# Estimates from a network trained on simulations for known or invented materials

[ML-r2SCAN, against HSE06's band edges] monoclinic O₇Sc₂Ti₂ (#12), strontium incorporated on the scandium sublattice (SrSc): defect's deepest level, from the nearer band edge = 1.16 eV